Machine-learning estimates, not calculations

HfO2 (Pca21), C_O-K_Hf pair / ML-HSE06 (remark: shallow levels aren't counted) / transition level above valence band (+4/+3): 1.08 eV
4H-SiC, nearest-neighbour pair of substitutional Br on the Si site and one C atom in place of a host Si atom / ML-HSE06 (remark: shallow levels aren't counted) / ε(+3/+2) above the valence band maximum: 0.65 eV
HfZrO4 (Pc), Al_Hf-S_O pair, an ordered alloy / surrogate HSE06 / binding energy with the Fermi level at the host's own trapped hole's level: 3.35 eV
zircon-type HfSiO4, single Hf vacancy adjacent to the Cd_Hf substitutional defect / ML-predicted HSE06 / binding energy of the -6 complex: -1.99 eV